The ML-estimated hardness of Rb4Hf3S16 takes the value 200 HV.